Task: estimate the ML-r2SCAN result for LaCa3N3 (R-3m).
Answer: energy of formation -1.07 eV/atom

Task: estimate the ML-r2SCAN result for Rb₇In₄₂SbAu₂₉ (P4/nmm).
Answer: energy of formation -0.33 eV/atom